compound & theory & remark & electron barrier [eV] \\
\hline
Pd$_5$In$_3$ on a ZnO(10$\bar{1}$0) substrate & ML-r2SCAN with HSE06 band edges & this method failed a lab check & 0.1 \\
ScNiGa$_2$ on a F-terminated diamond(111) substrate & ML-r2SCAN with HSE06 band edges & this method failed a lab check & 0.5 \\
PdSi on a β-Ga$_2$O$_3$(100) substrate & ML-r2SCAN with HSE06 band edges & this method failed a lab check & 0.4 \\
Mg$_2$Er on a 4H-SiC(000$\bar{1}$) substrate & ML-r2SCAN with HSE06 band edges & this method failed a lab check; 4f levels left out & 1.6 \\
Ru$_2$P on a Ge(001) substrate & ML-r2SCAN with HSE06 band edges & this method failed a lab check & 0.6 \\
Lu5Si3 on Si(001), with segregated Sc & ML-r2SCAN with HSE06 band edges & this method failed a lab check & 0.2 \\
HfSi2 on AlGaN2(10-10) & ML-r2SCAN with HSE06 band edges & this method failed a lab check & 1.4 \\
Pd$_2$B on a 3C-SiC(001) substrate & ML-r2SCAN with HSE06 band edges & this method failed a lab check & 0.6 \\